Surrogate-model predictions

At the ML-predicted r²SCAN+rVV10 level, a PtAl(110)/TiAl(110) stack shows a work per unit area to separate the interface into two free surfaces of 3.36 J m-2.
At the ML-predicted r²SCAN+rVV10 level, Tl(0001)/rock salt-structured SrO(110) (remark: this method failed a lab check: a work of adhesion's change between two substrates) shows a reversible work per unit area to separate the interface into two free surfaces of 0.87 J m-2.